# ML estimates for possibly hypothetical materials (not simulated directly)

[ML-DFT-r2SCAN] Ta host with Sn solute at T = 850 K: free energy of grain boundary segregation = -0.43 eV
[ML-DFT-r2SCAN] Pd₂Sc (space group P6₂22): shear modulus G = 37.2 GPa
[an ML model of a dielectric-dependent hybrid+SOC] β-Al₂O₃/β-(In₀.₁₂₅Ga₀.₈₇₅)₂O₃ heterojunction, pseudomorphic on β-Al₁.₅Ga₀.₅O₃(010) (remark: this method failed a lab check): CBO (β-In₀.₂₅Ga₁.₇₅O₃ − β-Al₂O₃) = -2.44 eV
[ML-HSE06+SOC] Zn₀.₅Mg₀.₅S₀.₆₂₅Se₀.₃₇₅/GaP heterojunction, pseudomorphic on GaAs₀.₁₈₇₅P₀.₈₁₂₅(001) (remark: this method failed a lab check): VBO (Zn₀.₅Mg₀.₅S₀.₆₂₅Se₀.₃₇₅ − GaP) = -1.12 eV
[ML-r²SCAN+rVV10] Fm-3m Ca(110) on Pm-3m CsAu(110) (remark: this method failed a lab check): work of separation = 0.94 J m-2
[ML-DFT-r2SCAN] Zn₅Dy (space group P6/mmm): shear modulus G = 58 GPa
[ML-DFT-r2SCAN] ZrCoBi (space group F-43m): electronic dielectric constant = 18.8
[ML-r²SCAN+rVV10] Pd (111) coating on WB (112) (α-MoB structure) (remark: this method failed a lab check): work of separation = 4.21 J m-2
[ML-r²SCAN and r²SCAN+rVV10] MgSbSiF₉ (space group R3c): static dielectric constant = 7.0
[ML-DFT-r2SCAN] ZnO (0001)/FeB₄ interface: interfacial energy γ = 0.83 J m-2
[ML-DFT-r2SCAN] amorphous Si42Al40Y18 oxynitride with 25% N (remark: a learned potential made the glass): estimated band gap (tail states included) = 3.57 eV
[an ML model of a learned potential] Ga₀.₁₂Ge₀.₁₂Si₀.₁₂Te₀.₃₂Se₀.₃₂ glass: ρ = 4.47 g/cm^3
[ML-r²SCAN+rVV10] amorphous Al70Si30 oxynitride with 55% N (remark: a learned potential made the glass): ΔEf = -2.06 eV atom⁻¹
[ML-r²SCAN+D4] Pd2PtSe6 (space group P1), (001) surface: surface energy σ = 0.19 J m-2
[ML-DFT-r2SCAN] PuHCl₂ (space group R3m), (112̄0) surface plane: surface energy σ = 0.43 J m-2
[ML-HSEsol] BaTa2Ge4O14 (space group Amm2): estimated bandgap energy = 5.25 eV